Machine-learning estimates, not calculations

[ML-r2SCAN+rVV10] BiTi8O7(010) (Cmmm) on MgI2(01-11) (P-3m1) (remark: this method failed a lab check: work of separation): work of separation = 0.7 J/m²
[ML-r2SCAN+rVV10] Cmcm VB(010) on Pm-3n Mo3Si(100): work of separation = 5.1 J/m²